Surrogate-model predictions (not first-principles results):

[ML-r²SCAN+rVV10 and r²SCAN] NaSmS2 (space group R-3m): electron polaron mass = 0.79 m_e
[ML-r²SCAN+rVV10 and r²SCAN] Rb4AlTe3 (space group P21212): electron polaron mass = 0.60 m_e
[ML-r²SCAN+rVV10 and r²SCAN] RaSrGa2Te3Se4O (space group P-1): electron polaron mass = 0.54 m_e
[ML-r2SCAN] monoclinic terbium(III) oxide: electron polaron mass = 2.04 m_e
[ML-r2SCAN] CuGe2Bi2SeS6 (space group P-1): electron polaron mass = 0.79 m_e
[ML-r2SCAN] Sr2OF2 (space group P4_2/nmc): electron polaron mass = 1.01 m_e
[ML-r2SCAN] SrHo4O7 (space group Pmn2_1): electron polaron mass = 1.41 m_e
[ML-r2SCAN] Na2Li2ZrO4 (space group C2/m): electron polaron mass = 1.50 m_e
[ML-r2SCAN] ZnY2RuO6 (space group R3): electron polaron mass = 4.5 m_e
[ML-r2SCAN] Cu2ZnGeSe2O2 (space group P-3): electron polaron mass = 0.185 m_e
[ML-r2SCAN] cesium osmiamate (space group Pnma): electron polaron mass = 11.6 m_e
[ML-r2SCAN] ZrNO4 (space group C2/m): electron polaron mass = 10.8 m_e
[ML-r2SCAN] Li8GeO6 (space group P63cm): electron polaron mass = 0.97 m_e
[ML-r²SCAN+rVV10 and r²SCAN] ordered AgGaTe1.5S0.5 (space group C2): electron polaron mass = 0.101 m_e
[ML-r2SCAN] Li2MgGeSe2S2 (space group Pc): electron polaron mass = 0.95 m_e
[ML-r2SCAN] BaCaZn4As4 (space group Pbcm): electron polaron mass = 0.287 m_e
[ML-r2SCAN] ScSiTaO6 (space group P1): electron polaron mass = 5.3 m_e
[ML-r²SCAN+rVV10 and r²SCAN] Na2S2 (space group P63/mmc): electron polaron mass = 0.71 m_e
[ML-r2SCAN] cesium aluminate (space group R-3c): electron polaron mass = 0.87 m_e
[ML-r2SCAN] sodium sulfite (space group P-3): electron polaron mass = 5.8 m_e
[ML-r2SCAN] Ge6BN9 (space group P4_2/mnm): electron polaron mass = 0.330 m_e
[ML-r2SCAN] nickel pyrovanadate (space group P1): electron polaron mass = 10.7 m_e
[ML-r2SCAN] Li2BaW2O8 (space group P21/c): electron polaron mass = 14.0 m_e
[ML-r2SCAN] Sr3SiO5 (space group R3m): electron polaron mass = 0.83 m_e